## amorphous La89Si11 oxynitride with 18% N
ML-r2SCAN+rVV10 results
remark: a learned potential made the glass
Young's modulus of elasticity: 76 GPa

## As4Sb22Te40Se34 glass (at.%)
ML-r2SCAN+rVV10 results
remark: a learned potential made the glass
Young's modulus of elasticity: 19.5 GPa

## Ge56Sb16Se9S19 glass (at.%)
ML-r2SCAN+rVV10 results
remark: a learned potential made the glass
Young's modulus of elasticity: 47.0 GPa

## non-crystalline Pb74As11B15 (at.%)
ML-r2SCAN+rVV10 results
remark: a learned potential made the glass
Young's modulus of elasticity: 28.9 GPa

## In38Ge9Te19S34 glass (at.%)
ML-r2SCAN+rVV10 results
remark: a learned potential made the glass
Young's modulus of elasticity: 34.9 GPa

## Ga22S78 glass (at.%)
ML-r2SCAN+rVV10 results
remark: a learned potential made the glass
Young's modulus of elasticity: 18.6 GPa

## amorphous N66Si34 oxynitride with 22% N
ML-r2SCAN+rVV10 results
remark: a learned potential made the glass
Young's modulus of elasticity: 51.2 GPa

## (TeO2)0.464(HfO2)0.454(Al2O3)0.031(ZrO2)0.052 glass
ML-r2SCAN+rVV10 results
remark: a learned potential made the glass
Young's modulus of elasticity: 77 GPa